CeHgF6 [Fm-3m], (111) surface, from the bulk band edges / ML-r2SCAN / ionisation energy 8.79 eV
P4_2/mnm GeO2(100)/C2/m AlNbO4(001) junction / ML-r2SCAN+rVV10 (remark: this method failed a lab check) / work of separation 0.90 J/m^2
1L HfSe2 in contact with Nb(110) / ML-r2SCAN+rVV10 / unrelaxed W_sep 1.80 J/m^2
Hg2BeTe3 [Cmc21], interstitial Hg, in the growth that favours it most / ML-r2SCAN+rVV10 with HSE06 band edges (remark: further charges may be stable) / formation energy (EF = Eg/2) 1.69 eV
triclinic Eu2Be2Te5 [P-1] / ML-r2SCAN / shear elastic modulus 15.3 GPa
orthorhombic CaCN2 [Pnnm] / ML-HSEsol / high-frequency dielectric constant ε∞ 3.09
CdPb2O2I2 bilayer / ML-r2SCAN+rVV10 (remark: this method failed a lab check) / work of separation 0.265 J/m^2
largely disordered NiTa–ZrO2 interface, with 4.5 O/nm² at the interface / ML-r2SCAN (remark: a learned potential made the glass) / rigid work of separation 3.55 J/m^2